Neural-network predictions for possibly hypothetical materials.

ML-r2SCAN meta-GGA gives Bi₂Mo₄SbSiTi₄ (P1, no. 1) a ħω_p of 1.72 eV. ML-r2SCAN meta-GGA predicts that Ti4NbPd3Rh3W (P-31m) has a ħω_p of 3.29 eV. ML-r2SCAN meta-GGA gives Al₃Au₁₁La₆ (Pm-3n, no. 223) a ħω_p of 2.82 eV. ML-r2SCAN meta-GGA predicts that BiRh₃S₃Se (Pm, no. 6) has a ħω_p of 1.37 eV. ML-r2SCAN meta-GGA gives AsGeO₂Ti₄ (P-42m, no. 111) a ħω_p of 2.82 eV. ML-r2SCAN+rVV10 predicts that Ta₅Te₁₂Ti (C2/m, no. 12) has a ħω_p of 2.59 eV. ML-r2SCAN meta-GGA gives IrLa₃Pt₁₂Sn (P4/mmm, no. 123) a ħω_p of 3.02 eV. ML-r2SCAN meta-GGA gives B₂Rh₃Sr (P6/mmm, no. 191) a ħω_p of 4.00 eV.